These calculated values have been blurred a little, so none is exact.

The approximate r²SCAN+rVV10 with HSE06 band edges prediction for the valence-band offset (bottom layer minus the top layer) of monolayer HfSeS stacked on monolayer MoxW1−xTe2 (x = 0.75) (remark: this method failed a lab check: barrier for holes) is 0.70 eV.
If approximate r²SCAN is used for a nearest-neighbor C_O–C_O pair in ferroelectric orthorhombic HfO2 (remark: C_O–C_O(+4) may not be converged; a level of C_O–C_O may be missing), the resulting metastable transition level ε(5+/4+) measured from the VBM is -0.08 eV.
In approximate HSE, the metastable transition level ε(0/−) measured from the VBM associated with a nearest-neighbor Ge_Si–As_Si pair in quartz (O2Si) (P3221, trigonal) is about 4.14 eV.
For ruthenium interstitial migration in Al5O12Y3 (Ia-3d, cubic, garnet, q=+1, unpaired electrons: 1), approximate HSE gives the migration energy barrier along the [1 1 1] direction as about 0.92 eV.
Based on approximate r²SCAN, the GB segregation free energy for the Rh impurity in Ir at T = 800 K is estimated at about 0.00 eV.
The band offset shift (In0.5Al0.5As − In0.5Ga0.5As) for Sc in place of Al, Ga or In at the interface of In0.5Al0.5As on In0.5Ga0.5As(001) (1.44×10¹⁴ per cm²), according to approximate r²SCAN, is about 0.03 eV.
Using approximate r²SCAN+rVV10, we find that the ideal work of separation (W_sep) for HfO2(001) (Pbca) with a ZnO(10-10) (P63mc) overlayer is about 1.76 J m⁻².
Approximate HSE | a nearest-neighbor Y_Al–C_N pair in wurtzite AlN (P63mc, hexagonal) | association energy (neutral defects, energy released on pairing) | 0.5 eV
Evaluating the metastable transition level ε(5+/4+) measured down from the CBM for Ca on Ga's site next to P on N's site in wurtzite GaN (P63mc) (remark: Ca_Ga–P_N(+5) can rearrange into a lower defect; Ca_Ga–P_N(+5) may not be converged; Ca_Ga–P_N can rearrange into a lower defect) with approximate HSE gives 2.29 eV.
If approximate r²SCAN+rVV10 with HSE06 band edges is used for Te2O5(001) (P21)/Nb2O5(100) (C2/c), the resulting conduction-band offset (film minus the substrate) is -0.5 eV.
If you need the energy to transfer the dopant from the Si0.25Ge0.75 interior to the interface for H_i at the Ge/Si0.25Ge0.75(001) heterointerface (1.59×10¹⁴/cm²) (remark: the alloy is an ordered stand-in), approximate r²SCAN gives 0.01 eV.
The approximate HSE association energy (Ge_Si^0 + V_O^2+ ⇌ (Ge_Si–V_O)^2+, energy released on pairing) for a nearest-neighbor V_O–Ge_Si pair in alpha-quartz O2Si (P3221, trigonal) (remark: Ge_Si–v_O(+2) may not be converged) is about 0.41 eV.
Here the metastable transition level ε(0/−) measured down from the CBM for a nearest-neighbor F_N–C_N pair in hexagonal GaN is given by approximate HSE as -0.1 eV.
